Neural-network predictions (not first-principles results).

GaAs (P-6m2), (11-22) surface / ML-DFT-r2SCAN / ionization potential 5.02 eV
Hf3GeSi2O12 (C2/c), hydrogen at an interstitial site / an ML model of the study of a defect (r2SCAN, against HSE06's band edges) (remark: further charges may be stable) / defect's formation energy in mid-gap, under the growth that favours it 1.35 eV
amorphous Hf40Zr38Y22 oxide / ML-DFT-r2SCAN (remark: a learned potential made the glass) / static dielectric constant 21.2
Ag deposited on 6H-SiC(000-1) / ML-r2SCAN with HSE06 band edges (remark: this method failed a lab check) / electron barrier 1.27 eV